ML-HSE06 gives Pb$_{3}$FeS$_{4}$ [P-43m] a predicted min. direct gap (incl. SOC) of 1.52 eV.

ML-r²SCAN gives NaBi(CO$_{3}$)$_{2}$ [Pmc2$_{1}$] a predicted min. direct gap (incl. SOC) of 3.53 eV.

ML-r²SCAN predicts that AlNbMoO$_{7}$ [P2$_{1}$/m] has a predicted min. direct gap (incl. SOC) of 2.74 eV.

ML-GW (G₀W₀@r2SCAN) predicts that Sr$_{2}$Ge$_{2}$S$_{3}$O$_{3}$ [Cc] has a predicted min. direct gap (incl. SOC) of 5.04 eV.

ML-r²SCAN predicts that KBaRhH$_{6}$ [F-43m] has a predicted min. direct gap (incl. SOC) of 3.19 eV.

ML-GW (G₀W₀@r2SCAN) predicts that RaMg2Sb2 [P-3m1] has a predicted min. direct gap (incl. SOC) of 2.01 eV.

ML-HSE06 predicts that AgVPoO$_{5}$ [P2$_{1}$/c] has a predicted min. direct gap (incl. SOC) of 3.35 eV.

ML-HSE06 gives MgSiSbP [P-3m1] a predicted min. direct gap (incl. SOC) of 0.93 eV.